Machine-learning estimates, not calculations

With ML-predicted r2SCAN+rVV10, we obtain for Pm-3m Ti3AlC(100) on P63mc MoN(10-10) a work of separation (WoS) of 4.6 J/m2.

With ML-predicted r2SCAN+rVV10, we obtain for Fdd2 PtF4(010) on P42/mnm TiO2(101) a work of separation (WoS) of 1 J/m2.

Calculations on Im-3m V(100) on Fm-3m Pd(110) with ML-predicted r2SCAN+rVV10 yield a work of separation (WoS) of 5 J/m2.

Calculations on Fm-3m ZrC(100) on Pm-3m ThRh3(100) with ML-predicted r2SCAN+rVV10 yield a work of separation (WoS) of 3.7 J/m2.

Calculations on tetragonal KInTe2(110) covered by monoclinic HfO2(111) with ML-predicted r2SCAN+rVV10 yield a work of separation (WoS) of 0.4 J/m2.

With ML-predicted r2SCAN+rVV10, we obtain for cubic BaZrO3(100) covered by hexagonal InN(11-20) a work of separation (WoS) of 2.2 J/m2.

Calculations on cubic AlSb(111)A covered by cubic PbF2(111) with ML-predicted r2SCAN+rVV10 yield a work of separation (WoS) of 1.2 J/m2.

Calculations on trigonal Ta2C(01-11) covered by cubic TiN(100) with ML-predicted r2SCAN+rVV10 yield a work of separation (WoS) of 2.8 J/m2.

With ML-predicted r2SCAN+rVV10, we obtain for TiSi2(111) (Fddd) covered by cubic NbIr3(100) a work of separation (WoS) of 5 J/m2.

With ML-predicted r2SCAN+rVV10, we obtain for trigonal MgCl2(0001) covered by cubic MgPd(100) (remark: this method failed a lab check: work of separation) a work of separation (WoS) of 0.4 J/m2.

Calculations on cubic HfRu(100) covered by cubic TiIr3(110) with ML-predicted r2SCAN+rVV10 yield a work of separation (WoS) of 5.7 J/m2.

Calculations on tetragonal PtS(101) covered by orthorhombic Ti2Se(100) with ML-predicted r2SCAN+rVV10 (remark: this method failed a lab check: work of separation) yield a work of separation (WoS) of 3.1 J/m2.

Calculations on cubic ScAl3(111) covered by cubic NiMnSb(100) with ML-predicted r2SCAN+rVV10 yield a work of separation (WoS) of 2.9 J/m2.

Calculations on cubic PtP2(110) covered by hexagonal Re(10-10) with ML-predicted r2SCAN+rVV10 (remark: this method failed a lab check: work of separation) yield a work of separation (WoS) of 3.4 J/m2.

Calculations on tetragonal PbTiO3(100) covered by hexagonal WC(10-10) with ML-predicted r2SCAN+rVV10 (remark: this method failed a lab check: work of separation) yield a work of separation (WoS) of 1.4 J/m2.

Calculations on P63/mmc Ta4AlC3(0001) on R-3m B13C2(01-15) with ML-predicted r2SCAN+rVV10 yield a work of separation (WoS) of 4.5 J/m2.

Calculations on C2221 Y3TaO7(110) on P-3m1 Hf2N2S(0001) with ML-predicted r2SCAN+rVV10 yield a work of separation (WoS) of 2.5 J/m2.

With ML-predicted r2SCAN+rVV10, we obtain for hexagonal Zn(0001) covered by cubic LaMg3(110) a work of separation (WoS) of 1.8 J/m2.

With ML-predicted r2SCAN+rVV10, we obtain for tetragonal KInTe2(110) covered by orthorhombic Ag2O3(110) a work of separation (WoS) of 1.7 J/m2.

Calculations on P4/mbm Nb3Si2(110) on Pm-3m SrHg(110) with ML-predicted r2SCAN+rVV10 yield a work of separation (WoS) of 2.3 J/m2.

Calculations on hexagonal SrPd5(10-10) covered by hexagonal AuSn(10-10) with ML-predicted r2SCAN+rVV10 yield a work of separation (WoS) of 3.2 J/m2.

With ML-predicted r2SCAN+rVV10, we obtain for orthorhombic Sr3SiO(100) covered by cubic Gd2Sn2O7(110) a work of separation (WoS) of 1.3 J/m2.

With ML-predicted r2SCAN+rVV10, we obtain for cubic ScB12(111) covered by cubic LuRh2(111) a work of separation (WoS) of 5.8 J/m2.

With ML-predicted r2SCAN+rVV10, we obtain for trigonal MgCl2(0001) covered by cubic CoSi(111) (remark: this method failed a lab check: work of separation) a work of separation (WoS) of 0.7 J/m2.